Output of a DFT surrogate (not calculations):

Ba$_{5}$ClO$_{15}$Re$_{3}$(11$\bar{2}$0) surface (space group No. 185)
functional: ML-r2SCAN
occupied surface-state level above the bulk VBM: 0.373 eV

BaGeNi$_{2}$S$_{3}$Se (space group No. 1)
functional: ML-r2SCAN
refr. index: 3.06

Ba$_{3}$Cd$_{3}$Mo$_{2}$O$_{12}$ (barium cadmium molybdenum oxide) (space group No. 4)
functional: ML-r2SCAN
average LO phonon energy: 50.9 meV

SrB5O7F3 (space group P1)
functional: ML-r2SCAN
IR intensity of the most intense mode: 2278 km/mol

La$_{6}$Ga$_{5}$Al intermetallic (space group No. 71)
functional: ML-r2SCAN
width of the hyperbolic frequency range: 0.000 eV

Y$_{3}$P (yttrium phosphide) (space group No. 62)
functional: ML-r2SCAN
best-axis ρλ: 51.1 ×10⁻¹⁶ Ω m²

melt-quenched amorphous Ta$_{0.76}$P$_{0.24}$O$_{1.881}$N$_{0.413}$
functional: ML-r2SCAN+rVV10
remark: a learned potential made the glass
average cation coordination number: 5.10

C$_{8}$H$_{8}$SrN$_{3}$O$_{3}$ (space group No. 2)
functional: ML-r2SCAN+rVV10 shifted to the HSE06 gap
V-number: 27.6

ordered Ga$_{0.5}$Al$_{0.5}$N (space group No. 26), antisite N on the Al sublattice (NAl), under the most favorable growth conditions for the defect
functional: ML-r2SCAN with HSE06 band edges
remark: further charges may be stable
E$_{f}$(q = +2, E$_{F}$ = E$_{VBM}$): 5.90 eV

CsKNa2Sc2In2O8 (space group P-1)
functional: ML-r2SCAN
hydrostatic pressure coefficient of the energy gap: 47 meV/GPa

Cu$_{4}$PS$_{5}$Sb$_{3}$Y$_{8}$ (space group No. 8)
functional: ML-r2SCAN
interband ε$_{2}$ at 1 eV: 11.0

ordered CdSnAs$_{0.5}$Sb$_{1.5}$ (space group No. 5)
functional: ML-r2SCAN+rVV10 and r2SCAN
square of the maximum thickness-mode electromechanical coupling factor: 0.00 %